Surrogate-model predictions

surrogate HSE06 run on α-gallium mononitride, Ag_Ga–C_Ga center (remark: shallow levels aren't counted) finished: ε(0/-1) − E_v = 1.45 eV
estimated HSE06 run on α-aluminum(III) oxide (R3̄c), Ga_Al–Li_Al center finished: E_b for (Ga_Al-Li_Al) (q = -1) from Ga_Al (q = 0) + Li_Al (q = -1) (positive means attraction) = 0.08 eV
ML-predicted r2SCAN run on hexagonal SiC (carborundum) (P6₃mc), interstitial He diffusion, 4H, 2+ charge state finished: migration barrier = 2.14 eV
ML-HSE06 run on cassiterite (tin(IV) oxide), P_O–Clᵢ center finished: E_b for n-type limit, E_F = E_c (positive means attraction) = 1.17 eV
estimated HSE06 run on monoclinic hafnium(IV) oxide (P2₁/c), Si_Hf–Beᵢ center finished: E_b for neutral defects (positive means attraction) = 2.04 eV
estimated HSE06 run on germanium-I, In on a lattice site adjacent to interstitial vanadium (remark: shallow levels aren't counted) finished: ε(+1/0) − E_v = 0.55 eV
ML-estimated HSE06 run on β-gallium sesquioxide, P_O–Feᵢ center (remark: shallow levels aren't counted) finished: ε(+3/+2) − E_v = 1.87 eV
ML-predicted r2SCAN run on monoclinic ZrO₂ (zirconium(IV) oxide) (P2₁/c), interstitial Cr diffusion, monoclinic, 1+ charge state finished: migration barrier = 2.61 eV
ML-estimated HSE06 run on bixbyite In2O3 (Ia-3), Ta on In's site next to interstitial F finished: E_b for Fermi level at the host's own trapped hole's level (positive means attraction) = 0.18 eV
ML-HSE06 run on w-aluminium nitride, Br_N–Cl_N center finished: E_b for n-type limit, E_F = E_c (positive means attraction) = 0.44 eV
ML-predicted HSE06 run on 2H-tungsten(IV) selenide, Fe_W–Coᵢ center (remark: shallow levels aren't counted) finished: ε(+1/-1) − E_v = 0.6 eV
ML-estimated HSE06 run on zinc-blende gallium monophosphide, V_Ga–V_Ga center (remark: shallow levels aren't counted) finished: ε(-2/-3) − E_v = 1.35 eV
ML-HSE06 run on rutile germanium(IV) oxide, Sb_Ge–Kᵢ center finished: E_b for E_F = E_v + E_g/2 (positive means attraction) = -0.36 eV
ML-predicted HSE06 run on monoclinic HfZrO₄ (hafnium zirconate) (Pc), Be_Hf–V_O center, an ordered alloy finished: E_b for (Be_Hf-V_O) (q = -4) from Be_Hf (q = -2) + V_O (q = -2) (positive means attraction) = -0.27 eV
ML-estimated HSE06 run on rutile titanium(IV) oxide (P4₂/mnm), As_O–Hf_Ti center finished: E_b for (As_O-Hf_Ti) (q = -1) from As_O (q = -1) + Hf_Ti (q = 0) (positive means attraction) = -0.15 eV
ML-estimated HSE06 run on zinc-blende AlAs (F-43m), As on Al's site next to interstitial Cl finished: E_b for (As_Al-Clᵢ) (q = +3) from As_Al (q = +2) + Clᵢ (q = +1) (positive means attraction) = -0.51 eV
ML-estimated HSE06 run on zincite (zinc monoxide), Sc_Zn–Coᵢ center finished: E_b for (Sc_Zn-Coᵢ) (q = +3) from Sc_Zn (q = +1) + Coᵢ (q = +2) (positive means attraction) = -1.09 eV
ML-estimated HSE06 run on molybdenite (moly disulfide) (P6₃/mmc), C_Mo–Ge_Mo center (remark: shallow levels aren't counted) finished: ε(0/-1) − E_v = 0.14 eV
ML-estimated HSE06 run on La2O3 (P-3m1), Ni migration by the vacancy mechanism, hexagonal, on La's site, paired with a vacancy of La, charge -4 finished: migration barrier = 1.46 eV
ML-predicted HSE06 run on ZB gallium monoarsenide, Cd_Ga–Si_Ga center finished: E_b for p-type limit, E_F = E_v (positive means attraction) = 0.34 eV
ML-r2SCAN run on cubic MgO (magnesium monoxide) (Fm3̄m), interstitial Pt diffusion, rock-salt, 2+ charge state finished: migration barrier = 1.19 eV
surrogate HSE06 run on sinoite (disilicon dinitride oxide), Zr_Si–V_O center finished: E_b for p-type limit, E_F = E_v (positive means attraction) = 1.41 eV
ML-estimated HSE06 run on hafnon (hafnium(IV) silicate), Ga_Hf–Cuᵢ center (remark: shallow levels aren't counted) finished: ε(+1/0) − E_v = 2.91 eV
ML-HSE06 run on diamond cubic elemental silicon, B_Si–Pd_Si center (remark: shallow levels aren't counted) finished: ε(0/-1) − E_v = 0.7 eV
ML-estimated HSE06 run on zinc-blende ZnS (F4̄3m), As_S–N_S center (remark: shallow levels aren't counted) finished: E_c − ε(-1/-2) = 1.95 eV
estimated HSE06 run on antiferrodistortive strontium titanium trioxide, F_O–Ga_Sr center (remark: shallow levels aren't counted) finished: ε(+2/0) − E_v = 3.14 eV
surrogate HSE06 run on c-boron monoarsenide, Na_B–Feᵢ center finished: E_b for (Na_B-Feᵢ) (q = -2) from Na_B (q = -2) + Feᵢ (q = 0) (positive means attraction) = 0.69 eV
ML-estimated HSE06 run on zinc-blende indium monophosphide (F4̄3m), Mg_In–Liᵢ center finished: E_b for neutral defects (positive means attraction) = 1.73 eV
ML-predicted HSE06 run on alpha-quartz silicon(IV) oxide, F_O–Liᵢ center finished: E_b for (F_O-Liᵢ) (q = -2) from F_O (q = -1) + Liᵢ (q = -1) (positive means attraction) = -0.03 eV
ML-HSE06 run on zinc-blende SiGe, Ag_Si–Nb_Ge center, an ordered alloy finished: E_b for (Ag_Si-Nb_Ge) (q = +1) from Ag_Si (q = 0) + Nb_Ge (q = +1) (positive means attraction) = 0.74 eV
ML-predicted HSE06 run on zircon-type ZrSiO₄, Li_Si–Te_O center (remark: shallow levels aren't counted) finished: ε(+2/+1) − E_v = 1.65 eV
ML-predicted r2SCAN run on cubic ZnSe (zinc monoselenide) (F4̄3m), interstitial Cr diffusion, zinc-blende, 1+ charge state finished: migration barrier = 0.45 eV